Surrogate-model predictions for known or invented materials (not calculations).

## Zr30PtSn18P5 [R-3m]
ML-r2SCAN results
shear elastic modulus: 71 GPa

## V2Ni9Si [P4/mmm], (101) surface
ML-r2SCAN results
electron work function: 4.63 eV